Rough figures, taken from calculations and perturbed at random.

With approximate HSE06, the pair binding energy for neutral pair from neutral constituents (energy cost of separating the pair) for N on O's site next to interstitial Li in monoclinic HfO2 (P21/c) is 4.35 eV.
For the (0/−) thermodynamic transition level above the valence band edge of a Mg atom occupying an Al lattice site in 2H-aluminum nitride, approximate PBE0 yields 0.78 eV.
Here the GB segregation energy E_seg per defect for the O-doped Ru (10-11) grain boundary (dopant at interstitial position 1, cell enlarged 2-fold) is given by approximate r2SCAN (Ansatz, on a learned potential's structure, cutoff ev: 650, mesh ang: 32) as about -0.50 eV.
If approximate r2SCAN+rVV10 with HSE06 band edges is used for an AlF₃(01-12) (R-3c)/CdS(11-20) (P6₃mc) stack, the resulting conduction band offset (film relative to the substrate) is 3.3 eV.
Evaluating the pair binding energy for neutral pair from neutral constituents (energy cost of separating the pair) for La on Zr's site next to interstitial H in ZrSiO4 (I41/amd) with approximate HSE06 gives about 6.02 eV.
[approximate HSE06] The ΔE_seg (Al₀.₂₅Ga₀.₇₅N bulk → interface) for an interstitial copper atom at the interface of Al₀.₂₅Ga₀.₇₅N grown on (0001)-oriented GaN (2.85×10¹⁴ atoms/cm²) is -0.06 eV.
Here the GB segregation energy E_seg per defect for a Σ3(111) twin boundary in Cu with B occupying interstitial position 1 is given by approximate r2SCAN (Ansatz, relaxing) as -0.1 eV.
For Al in place of Ge or Si at the interface of Si0.5Ge0.5 on Si(001) (1.69×10¹⁴ per cm²) (remark: the alloy is an ordered stand-in), the ΔE for impurity transfer (bulk Si → bulk Si₀.₅Ge₀.₅) expected from approximate r2SCAN is about -0.52 eV.
The approximate HSE06 result for the metastable (2+/+) thermodynamic transition level below the conduction band edge of a C atom occupying an O lattice site next to a Zr atom occupying a Ga lattice site in monoclinic gallium(III) oxide is 2.06 eV.
Using approximate r2SCAN, we find that the Gibbs free energy of grain boundary segregation for the Cu impurity in HCP Co at T = 600 K is 0.0 eV.
The entry for a Zn atom occupying a Ga lattice site next to H at an interstitial site in gallium antimonide-I records the approximate HSE06 pair binding energy for neutral pair from neutral constituents (energy cost of separating the pair) as 1.4 eV.
Note on a B atom occupying an Al lattice site next to a Ca atom occupying an Al lattice site in wurtzite aluminum nitride: (0/−) thermodynamic transition level above the valence band edge with approximate r2SCAN is 1.0 eV.
Question: For substitutional O on the As site at the In₀.₂₅Ga₀.₇₅As/GaAs(001) interface (1.56×10¹⁴ atoms/cm²), what is the ΔE_seg (In₀.₂₅Ga₀.₇₅As bulk → interface) in approximate HSE06? Answer: about 0.00 eV.
At the approximate r2SCAN+rVV10 with HSE06 band edges level, the valence band offset (bottom layer relative to the top layer) for Mo0.5W0.5S2 on PtS2 (remark: this method failed a lab check: barrier for holes) is -1.44 eV.
The approximate HSE06 data give the ΔE_seg (Si₀.₇₅Ge₀.₂₅ bulk → interface) for an interstitial hydrogen impurity at the film-substrate interface of Si₀.₇₅Ge₀.₂₅ on Si(001) (1.69×10¹⁴ atoms/cm²) (remark: the alloy is an ordered stand-in) as about -0.09 eV.
